Learned estimates of DFT results for materials that may not exist.

ML-HSE06 run on HfSrTeO6 (#163) finished: estimated SOC-corrected minimum direct gap = 5.02 eV
ML-HSE06 run on SnCeTe4 (#36) finished: estimated SOC-corrected minimum direct gap = 0.67 eV
ML-HSE06 run on HfTlRbBr6 (#149) finished: estimated SOC-corrected minimum direct gap = 4.06 eV
ML-r2SCAN run on Sr3LiPaSbN3 (P1) finished: estimated SOC-corrected minimum direct gap = 0.98 eV
ML-HSE06 run on Al3GaTe4 (I-42m) finished: estimated SOC-corrected minimum direct gap = 1.69 eV
ML-r2SCAN run on CuTiSi2O7 (C2) finished: estimated SOC-corrected minimum direct gap = 1.53 eV
ML-r2SCAN+rVV10 run on B12H12Cl2N2Pt (#15) finished: estimated SOC-corrected minimum direct gap = 2.57 eV
ML-r2SCAN run on Ba2Mg4CrO7 (I4cm) finished: estimated SOC-corrected minimum direct gap = 1.42 eV
ML-r2SCAN run on U2LiKB2O10 (#2) finished: estimated SOC-corrected minimum direct gap = 2.08 eV
ML-r2SCAN+rVV10 run on SnIn2CdP4 (#121) finished: estimated SOC-corrected minimum direct gap = 0.85 eV
ML-HSE06 run on W4CeNa4O16 (#88) finished: estimated SOC-corrected minimum direct gap = 3.85 eV
ML-r2SCAN+rVV10 run on As5S6 (#14) finished: estimated SOC-corrected minimum direct gap = 1.90 eV